Machine-learning estimates, not calculations

Compound & Theory & Remark & Ideal work of separation [J/m^2] \\
\hline
monoclinic Nb6C5(11-1) covered by CsCl-type TmTl(110) & estimated r2SCAN+rVV10 & - & 2.91 \\
rhombohedral CdCl2(0001) covered by rhombohedral Ni3C(11-23) & estimated r2SCAN+rVV10 & this method failed a lab check: work of separation & 0.42 \\
cubic PrN(100) covered by cubic FeNi3(110) & estimated r2SCAN+rVV10 & this method failed a lab check: work of separation & 2.52 \\
cubic RbCl(100) covered by monoclinic TaON(11-1) & estimated r2SCAN+rVV10 & - & 0.47 \\
cubic HfRu(100) covered by monoclinic Ni5Ge3(100) & estimated r2SCAN+rVV10 & - & 4.86 \\
hexagonal FeSn(0001) covered by MAX-phase Ti2AlN(0001) & estimated r2SCAN+rVV10 & - & 4.48 \\
orthorhombic LaGaO3(100) covered by cubic Si(100) & estimated r2SCAN+rVV10 & - & 2.35 \\
monoclinic Ga4GeO8(20-1) covered by cubic Pd16S7(110) & estimated r2SCAN+rVV10 & this method failed a lab check: work of separation & 0.82 \\
P6/mmm CoSn(10-10) on Fm-3m CdO(100) & estimated r2SCAN+rVV10 & this method failed a lab check: work of separation & 1.42 \\
hexagonal Zr(0001) covered by cubic YZn(111) & estimated r2SCAN+rVV10 & - & 2.86 \\
hexagonal MgB2(10-11) covered by rutile IrO2(101) & estimated r2SCAN+rVV10 & - & 3.66 \\
cubic K2Se(110) covered by hexagonal BaAg5(11-21) & estimated r2SCAN+rVV10 & this method failed a lab check: work of separation & 0.68 \\
orthorhombic AlTaO4(010) covered by hexagonal Ru(0001) & estimated r2SCAN+rVV10 & this method failed a lab check: work of separation & 1.58 \\
P-6m2 NbN(10-11) on R-3m Y2C(10-14) & estimated r2SCAN+rVV10 & - & 3.2 \\
bcc Na(110) covered by cubic CoGa(110) & estimated r2SCAN+rVV10 & - & 1.42 \\
hexagonal La(0001) covered by hexagonal WC(11-20) & estimated r2SCAN+rVV10 & - & 3.34 \\